| formula | symmetry | system | method | median lifetime (heat carriers) [ps] |
|---|---|---|---|---|
| Ba$_3$Fe$_3$NbIr$_2$O$_{14}$ | P321 | at a temperature of 300 K | ML-r2SCAN+U | 8.8 |
| Cs$_3$GaS$_3$ | P2$_1$/c | at a temperature of 300 K | ML-r²SCAN | 5.7 |
| PbMg$_3$(CO$_3$)$_4$ | R32 | at a temperature of 300 K | ML-r2SCAN+U | 4.3 |
| Lu$_2$SO$_6$ | P4$_2$/mnm | at a temperature of 300 K | ML-r²SCAN | 12.1 |
| HfGeO$_4$ | P2$_1$2$_1$2$_1$ | at a temperature of 300 K | ML-r²SCAN | 16.9 |
| K2Na4Ge2O7 | P21 | at 300 K | ML-r²SCAN | 3.47 |
| CdCoZrO$_4$ | P4$_1$22 | at a temperature of 300 K | ML-r2SCAN+U | 28.3 |
| ZnTl2Cl8 | P21/c | at 300 K | ML-r²SCAN | 6.5 |